ML-HSE06 hybrid DFT gives magnesium fluoride [Pnma] a high-frequency relative permittivity of 1.95.

ML-HSE06 hybrid DFT predicts that FeBr(BrH) [Pmn2₁] has a high-frequency relative permittivity of 4.51.

ML-r²SCAN and r²SCAN+rVV10 predicts that KMgCd₄Sb₃P₂ [P1̄] has a high-frequency relative permittivity of 12.2.

ML-HSE06 hybrid DFT gives Ba6MoO8 [I4/mmm] a high-frequency relative permittivity of 3.99.

ML-r²SCAN and r²SCAN+rVV10 gives BeGa2Se4 [I-4] a high-frequency relative permittivity of 6.75.

ML-HSE06, on the structure from r²SCAN predicts that Bi2GeO5 [Cmc21] has an electronic contribution to the relative permittivity at the HSE06 level of 4.57.

ML-HSE06 hybrid DFT gives La₂Mn₂O₇ [Fd3̄m] a high-frequency relative permittivity of 6.54.

ML-r2SCAN meta-GGA predicts that Ca2CuO2Br [R-3m] has a high-frequency dielectric constant ε_∞ (r2SCAN) of 3.79.

ML-HSE06 hybrid DFT predicts that Ba3In3N5 [P-1] has a high-frequency relative permittivity of 6.41.

ML-HSE06 hybrid DFT gives LaGaWO6 [P-31c] a high-frequency relative permittivity of 4.17.

ML-r2SCAN meta-GGA gives GaPTeSe3 [P-1] a high-frequency dielectric constant ε_∞ (r2SCAN) of 7.01.

ML-r²SCAN+rVV10 and HSE06 predicts that CaAl₂Ge₂O₈ [P1̄] has a high-frequency relative permittivity of 2.67.

ML-r2SCAN meta-GGA gives Fr₂Rb₄PbI₃Br₈ [P2₁] a high-frequency dielectric constant ε_∞ (r2SCAN) of 3.66.

ML-r²SCAN+U and HSE06 gives AlFe₄GePdWO₁₁ [I4̄] a high-frequency relative permittivity of 4.89.

ML-r2SCAN meta-GGA gives CaTi4O9 [Pmmn] a high-frequency relative permittivity of 4.42.

ML-r2SCAN meta-GGA gives GeSb₂S₄ [R3m] a high-frequency dielectric constant ε_∞ (r2SCAN) of 19.2.

ML-r2SCAN meta-GGA predicts that Ag4HgSi2S7 [Cc] has a high-frequency relative permittivity of 6.47.

ML-HSE06 hybrid DFT gives Ca3Mg3Si2O10 [C2/c] a high-frequency relative permittivity of 2.90.

ML-r2SCAN meta-GGA gives defect stannite zinc thiogallate a high-frequency relative permittivity of 5.50.

ML-r2SCAN meta-GGA predicts that Bi2SnTe4 [R-3m] has a high-frequency dielectric constant ε_∞ (r2SCAN) of 28.8.

ML-r2SCAN meta-GGA predicts that YNb3O6 [R-3] has a high-frequency relative permittivity of 6.64.

ML-HSE06 hybrid DFT gives MnAlF₅·2H₂O [Imma] a high-frequency relative permittivity of 2.03.

ML-HSE06 hybrid DFT predicts that CaCrGe₂O₆ [P2₁] has a high-frequency relative permittivity of 3.40.

ML-r²SCAN and r²SCAN+rVV10 predicts that PuCO₃ [R3̄m] has a high-frequency relative permittivity of 4.74.

ML-HSE06, on the structure from r²SCAN predicts that Ca₂Gd₂Hf₈GaN₁₅ [C2/m] has an electronic contribution to the relative permittivity at the HSE06 level of 7.66.

ML-HSE06 hybrid DFT gives BaSrV4N8 [P-31m] a high-frequency relative permittivity of 6.96.

ML-r²SCANh predicts that BaTb₂O₄ [C2/m] has a high-frequency relative permittivity of 3.75.

ML-HSE06 hybrid DFT predicts that calcium thiosilicate [P2₁/m] has a high-frequency relative permittivity of 4.55.

ML-r2SCAN meta-GGA gives PdH₂I₈ [P1̄] a high-frequency dielectric constant ε_∞ (r2SCAN) of 7.73.

ML-r²SCAN and r²SCAN+rVV10 gives As₂Mg₂Se₅ [P3̄m1] a high-frequency relative permittivity of 14.1.

ML-r2SCAN meta-GGA predicts that ZnAu₂Cl₈ [C2] has a high-frequency relative permittivity of 3.82.

ML-HSE06 hybrid DFT predicts that GaV₂O₅ [C2/c] has a high-frequency relative permittivity of 5.03.